crystal, symmetry, theory, remark, result
ZnAl₂ZrN₄, "Pmn2₁, orthorhombic", ML-r²SCAN, without LO-TO splitting, highest-frequency Γ mode without LO–TO splitting 781 1/cm
W (111) (Pm-3n)/GeSb₂Te₄ (0001) (R-3m), -, ML-r2SCAN+rVV10, this method failed a lab check, work of separation 2.8 J/m^2
MgAl₂C₂ (10-11) (P-3m1)/WSe₂ (0001) (P6₃/mmc) interface, -, ML-r2SCAN+rVV10 with HSE06 band edges, -, valence-band edge of the film above that of the substrate 0.9 eV
Ca₁₄TiCdB₁₄Se, "P1, triclinic", ML-HSE, -, predicted bandgap 0.0 eV